| Crystal | Symmetry | Case | Theory | Result |
|---|---|---|---|---|
| Ir15CoZn3Be2 | Cm, monoclinic | - | ML-r²SCAN | bulk modulus 290 GPa |
| CuAlDy2 | Fm-3m, cubic | - | ML-r²SCAN | electron-phonon resistivity at 300 K 44.1 micro-ohm cm |
| IrSrSi2 | Cmcm, orthorhombic | iridium vacancy diffusion, path: the easiest | ML-r²SCAN on a learned potential's paths | migration energy 2.26 eV |
| CuAlO2 | Pna21 | - | ML-r²SCAN | high-frequency dielectric constant ε∞ (r2SCAN) 4.19 |